Task: estimate the ML-r²SCAN+rVV10 result for NaAl2(OH)6I [P63/mcm].
Answer: vibrational contribution to the free energy at 298 K 140 meV atom⁻¹

Q: What does ML-r²SCAN+U give for apatite-type Ba10P6O24S?
A: The vibrational contribution to the free energy at 298 K is 34 meV atom⁻¹.